{"compound": "Ca3GaIn12", "space_group": "P4/mmm", "method": "ML-r²SCAN", "interband imaginary permittivity ε″ at 1 eV": 78}
{"compound": "BaMg6Cu6", "space_group": "Immm", "method": "ML-r²SCAN", "interband imaginary permittivity ε″ at 1 eV": 43.5}
{"compound": "ErScGe", "space_group": "P4/nmm", "method": "ML-r²SCAN", "interband imaginary permittivity ε″ at 1 eV": 14.0}
{"compound": "Mg3Rh2AuIn3", "space_group": "P-62m", "method": "ML-r²SCAN", "interband imaginary permittivity ε″ at 1 eV": 36.8}
{"compound": "V2Mn", "space_group": "Fmmm", "method": "ML-r²SCAN", "interband imaginary permittivity ε″ at 1 eV": 39.7}
{"compound": "In3PtSe2", "space_group": "Pmn2_1", "method": "ML-r2SCAN+rVV10", "interband imaginary permittivity ε″ at 1 eV": 12.8}
{"compound": "W2Mn21B6", "space_group": "I4mm", "method": "ML-r²SCAN", "interband imaginary permittivity ε″ at 1 eV": 46.3}
{"compound": "LaIrAl3", "space_group": "I4mm", "method": "ML-r²SCAN", "interband imaginary permittivity ε″ at 1 eV": 40.2}
{"compound": "Zr14Ti16MnRh7W2", "space_group": "C2/m", "method": "ML-r²SCAN", "interband imaginary permittivity ε″ at 1 eV": 43.3}
{"compound": "CaBY2S4", "space_group": "P2/m", "method": "ML-r²SCAN", "interband imaginary permittivity ε″ at 1 eV": 3.87}
{"compound": "ErZn", "space_group": "Pm-3m", "method": "ML-r²SCAN", "interband imaginary permittivity ε″ at 1 eV": 10.6}
{"compound": "NbTiGe4", "space_group": "C2/m", "method": "ML-r²SCAN", "interband imaginary permittivity ε″ at 1 eV": 28.0}
{"compound": "Ni6GaSb", "space_group": "Amm2", "method": "ML-r²SCAN", "interband imaginary permittivity ε″ at 1 eV": 40.9}
{"compound": "NbAuGa2", "space_group": "P4/mmm", "method": "ML-r²SCAN", "interband imaginary permittivity ε″ at 1 eV": 16.3}
{"compound": "Ca5Ag", "space_group": "P4/mmm", "method": "ML-r²SCAN", "interband imaginary permittivity ε″ at 1 eV": 15.2}
{"compound": "ZrFe2Ru3", "space_group": "P4/mmm", "method": "ML-r²SCAN", "interband imaginary permittivity ε″ at 1 eV": 36.2}
{"compound": "Ga21Ag35Ru5N3", "space_group": "R32", "method": "ML-r²SCAN", "interband imaginary permittivity ε″ at 1 eV": 50.6}
{"compound": "CdHf3N4", "space_group": "Pm-3m", "method": "ML-r²SCAN", "interband imaginary permittivity ε″ at 1 eV": 4.78}
{"compound": "SrZnMg2Sn", "space_group": "I4/mmm", "method": "ML-r²SCAN", "interband imaginary permittivity ε″ at 1 eV": 11.3}
{"compound": "ZrNiC4", "space_group": "Pbam", "method": "ML-r²SCAN", "interband imaginary permittivity ε″ at 1 eV": 29.3}
{"compound": "LaTaGa3", "space_group": "P6_3/mmc", "method": "ML-r²SCAN", "interband imaginary permittivity ε″ at 1 eV": 28.1}
{"compound": "Ti3W6Co", "space_group": "P4/mmm", "method": "ML-r²SCAN", "interband imaginary permittivity ε″ at 1 eV": 48.9}
{"compound": "Sc5MgCu4", "space_group": "P4/mmm", "method": "ML-r²SCAN", "interband imaginary permittivity ε″ at 1 eV": 17.4}
{"compound": "ScZr4Te8", "space_group": "R-3m", "method": "ML-r2SCAN+rVV10", "interband imaginary permittivity ε″ at 1 eV": 10.0}